Surrogate-model predictions

Calculations on CdI2-type PdTe2(0001) deposited on cubic Laves phase HfMo2(111) with estimated r²SCAN+rVV10 yield a work of interfacial separation of 2.9 J/m².
Calculations on hexagonal YGa2(11-20) deposited on α-Tl(10-11) with estimated r²SCAN+rVV10 yield a work of interfacial separation of 1.3 J/m².
With estimated r²SCAN+rVV10, we obtain for cubic Ge(110) deposited on cubic MgSe(100) a work of interfacial separation of 0.6 J/m².
With estimated r²SCAN+rVV10, we obtain for R-3c GaF3(01-12) on Pnma PbBr2(001) a work of interfacial separation of 0.3 J/m².
Calculations on tetragonal MoO2(100) deposited on tetragonal MgF2(110) with estimated r²SCAN+rVV10 (remark: this method failed a lab check: work of separation) yield a work of interfacial separation of 1 J/m².
With estimated r²SCAN+rVV10, we obtain for P-6m2 TaN(11-20) on Pm-3m YPt3(111) a work of interfacial separation of 4.3 J/m².
With estimated r²SCAN+rVV10, we obtain for R-3m RbTbSe2(10-14) on Fm-3m Na2Se(111) a work of interfacial separation of 0.4 J/m².
Calculations on NaCl-type InTe(100) deposited on ε-Cu15Si4(100) with estimated r²SCAN+rVV10 yield a work of interfacial separation of 1.3 J/m².
With estimated r²SCAN+rVV10, we obtain for α-Al(100) deposited on tetragonal MgH2(110) (remark: this method failed a lab check: work of separation) a work of interfacial separation of 0.7 J/m².
With estimated r²SCAN+rVV10, we obtain for Pm-3m TbMg(100) on Fm-3m Co2MnSi(110) a work of interfacial separation of 3.1 J/m².
Calculations on NaCl-type ThP(100) deposited on tetragonal AgAlSe2(101) with estimated r²SCAN+rVV10 (remark: this method failed a lab check: work of separation) yield a work of interfacial separation of 1 J/m².
With estimated r²SCAN+rVV10, we obtain for tetragonal CoPt(001) deposited on cubic HfW2(100) a work of interfacial separation of 5.6 J/m².
With estimated r²SCAN+rVV10, we obtain for a Pt3Sn(111)/anti-CdI2-structured Nb2C(01−12) stack (remark: this method has passed no lab check, and failed one on pairs that react) a work of separation (WoS) of 3.8 J/m².
Calculations on rhombohedral BiFeO3(11-20) deposited on orthorhombic CaZrO3(100) with estimated r²SCAN+rVV10 yield a work of interfacial separation of 2.8 J/m².
Calculations on rhombohedral LaAlO3(01-12) deposited on orthorhombic Ag2O3(010) with estimated r²SCAN+rVV10 yield a work of interfacial separation of 2.1 J/m².
Calculations on Pnma PtSi(101) on Cmce Ga(001) with estimated r²SCAN+rVV10 yield a work of interfacial separation of 2.1 J/m².
With estimated r²SCAN+rVV10, we obtain for tetragonal TaP(001) deposited on trigonal ZrTe2(0001) a work of interfacial separation of 2 J/m².
Calculations on tetragonal Ti3Ge(110) deposited on monoclinic Cu2GeS3(010) with estimated r²SCAN+rVV10 (remark: this method failed a lab check: work of separation) yield a work of interfacial separation of 2.5 J/m².
With estimated r²SCAN+rVV10, we obtain for Cmcm ScGe(111) on Fm-3m NiSi2(111) a work of interfacial separation of 2 J/m².
With estimated r²SCAN+rVV10, we obtain for P63/mmc Zr(0001) on P-3m1 HfS2(0001) (remark: this method failed a lab check: work of separation) a work of interfacial separation of 2 J/m².
With estimated r²SCAN+rVV10, we obtain for cubic TiRu(110) deposited on cubic LaMg2(100) a work of interfacial separation of 2.7 J/m².
With estimated r²SCAN+rVV10, we obtain for D0a Cu3Al(021) deposited on trigonal La2O2S(0001) (remark: this method failed a lab check: work of separation) a work of interfacial separation of 1.1 J/m².
Calculations on tetragonal GeO2(100) deposited on trigonal MgAl2C2(0001) with estimated r²SCAN+rVV10 yield a work of interfacial separation of 1.3 J/m².
Calculations on Pm-3m LuMg(110) on P-31m Ta2N(10-10) with estimated r²SCAN+rVV10 yield a work of interfacial separation of 3.4 J/m².